Estimates from a network trained on simulations for known or invented materials (not first-principles results)

With ML-r²SCAN, we obtain for Hf3MgN (space group Pm-3m, #221) a CIE 1976 lightness of 75.

Calculations on Al4B4Ca (space group P42/n, #86) with ML-r²SCAN yield a CIE 1976 lightness of 72.

With ML-r2SCAN+rVV10, we obtain for NiBi2 (space group Fm-3m) a CIE 1976 lightness of 83.

Calculations on Cu2LaNiSi4 (space group R-3m, #166) with ML-r²SCAN yield a CIE 1976 lightness of 76.

With ML-r²SCAN, we obtain for Ga2RuY2 (space group C2/m, #12) a CIE 1976 lightness of 77.

Calculations on MgTa3N (space group Cmcm) with ML-r²SCAN yield a CIE 1976 lightness of 78.

Calculations on Ca4N2SZn (space group P-6m2, #187) with ML-r²SCAN yield a CIE 1976 lightness of 54.

With ML-r²SCAN, we obtain for C3Co5La2 (space group P4/mbm, #127) a CIE 1976 lightness of 77.

Calculations on AlCuPdPt (space group Pmmm, #47) with ML-r²SCAN yield a CIE 1976 lightness of 82.

With ML-r²SCAN, we obtain for CaAg2 (space group I4/mmm) a CIE 1976 lightness of 88.

Calculations on Ni3FeSi4 (space group Pmm2) with ML-r²SCAN yield a CIE 1976 lightness of 75.

With ML-r²SCAN, we obtain for Ga3TiU15V2 (space group Pm, #6) a CIE 1976 lightness of 85.

With ML-r²SCAN, we obtain for Ag10Al4Ca13Ga5 (space group Cmmm, #65) a CIE 1976 lightness of 82.

With ML-r²SCAN, we obtain for As3CZr4 (space group Cmmm, #65) a CIE 1976 lightness of 72.

Calculations on CoZn2Ga (space group Pmmn) with ML-r²SCAN yield a CIE 1976 lightness of 78.

Calculations on As2CoGe (space group P63/mmc, #194) with ML-r²SCAN yield a CIE 1976 lightness of 76.

With ML-r²SCAN, we obtain for TiTc2VP4 (space group P-3m1) a CIE 1976 lightness of 77.

With ML-r²SCAN, we obtain for PtSe4 (space group P4/nbm, #125) a CIE 1976 lightness of 76.

Calculations on Al3Au24Pd3Ta2 (space group I-4m2, #119) with ML-r²SCAN yield a CIE 1976 lightness of 81.

Calculations on CaCu10Ga (space group Pmmm, #47) with ML-r²SCAN yield a CIE 1976 lightness of 84.

With ML-r²SCAN, we obtain for Ti3Zn6N4 (space group Pm-3m) a CIE 1976 lightness of 73.

With ML-r²SCAN, we obtain for Ag2Mn2S6Ta (space group C2/m, #12) a CIE 1976 lightness of 63.

With ML-r²SCAN, we obtain for Ni2Si3Y (space group I4/mmm, #139) a CIE 1976 lightness of 72.

With ML-r²SCAN, we obtain for NTaTi2Zn (space group P2/m, #10) a CIE 1976 lightness of 78.